Surrogate-model predictions for known or invented materials (not first-principles results).

Calculations on BiInAl7Na3Sb8 (P2221, orthorhombic) (temperature: 300) with ML-r2SCAN+rVV10 yield an isotropic average of the lattice thermal conductivity tensor at 300 K without isotopic disorder (phonon Boltzmann equation, r2SCAN meta-GGA) of 1.71 W/(m·K).
With ML-r2SCAN+U, we obtain for MnNiF6 (I4/mcm, tetragonal) (for T = 300 K) a lattice thermal conductivity κ_l in the absence of isotopic disorder of 7.0 W/(m·K).
Calculations on GaInSb4 (Cmc21, orthorhombic) with ML-DFT (r2SCAN) yield an isotropic average of the lattice thermal conductivity tensor at 300 K without isotopic disorder (phonon Boltzmann equation, r2SCAN meta-GGA) of 2.53 W/(m·K).
With ML-r2SCAN+rVV10, we obtain for PbONH (C2/m, monoclinic) (temperature: 300) an isotropic average of the lattice thermal conductivity tensor at 300 K without isotopic disorder (phonon Boltzmann equation, r2SCAN meta-GGA) of 6.1 W/(m·K).
Calculations on Zn3K2O4 (C2/c, monoclinic) with ML-DFT (r2SCAN) yield an isotropic average of the lattice thermal conductivity tensor at 300 K without isotopic disorder (phonon Boltzmann equation, r2SCAN meta-GGA) of 2.72 W/(m·K).
Calculations on BiSeI (Pmmn) (at 300 K) with ML-r2SCAN+rVV10 yield a lattice thermal conductivity κ_l in the absence of isotopic disorder of 1.30 W/(m·K).
With ML-DFT (r2SCAN), we obtain for rubidium closo-dodecaborate (Pmna, orthorhombic) (for T = 300 K) a lattice thermal conductivity κ_l in the absence of isotopic disorder of 1.02 W/(m·K).
Calculations on Co14O15 (P-1, triclinic) (for T = 300 K) with ML-r2SCAN+U yield a lattice thermal conductivity κ_l in the absence of isotopic disorder of 9.4 W/(m·K).
With ML-r2SCAN+rVV10, we obtain for niobium(IV) fluoride (I4/mmm, tetragonal) (for T = 300 K) a lattice thermal conductivity κ_l in the absence of isotopic disorder of 4.2 W/(m·K).
Calculations on Ba4GeAs4 (P-43n) with ML-r2SCAN+rVV10 yield an isotropic average of the lattice thermal conductivity tensor at 300 K without isotopic disorder (phonon Boltzmann equation, r2SCAN meta-GGA) of 1.44 W/(m·K).
Calculations on SnCaK2As2 (Ibam, orthorhombic) with ML-DFT (r2SCAN) yield an isotropic average of the lattice thermal conductivity tensor at 300 K without isotopic disorder (phonon Boltzmann equation, r2SCAN meta-GGA) of 1.08 W/(m·K).
Calculations on SmAlO3 (Pnma) with ML-DFT (r2SCAN) yield an isotropic average of the lattice thermal conductivity tensor at 300 K without isotopic disorder (phonon Boltzmann equation, r2SCAN meta-GGA) of 9.6 W/(m·K).
With ML-DFT (r2SCAN), we obtain for SnZrNi2O6 (R-3, rhombohedral) (temperature: 300) an isotropic average of the lattice thermal conductivity tensor at 300 K without isotopic disorder (phonon Boltzmann equation, r2SCAN meta-GGA) of 11.7 W/(m·K).
Calculations on BaRbP (P-421m, tetragonal) (for T = 300 K) with ML-r2SCAN+rVV10 yield a lattice thermal conductivity κ_l in the absence of isotopic disorder of 1.04 W/(m·K).
With ML-DFT (r2SCAN), we obtain for AgGeO5As (C2/c, monoclinic) (for T = 300 K) a lattice thermal conductivity κ_l in the absence of isotopic disorder of 3.6 W/(m·K).
With ML-DFT (r2SCAN), we obtain for ZnSc2BaS5 (I4/mcm, tetragonal) an isotropic average of the lattice thermal conductivity tensor at 300 K without isotopic disorder (phonon Boltzmann equation, r2SCAN meta-GGA) of 1.84 W/(m·K).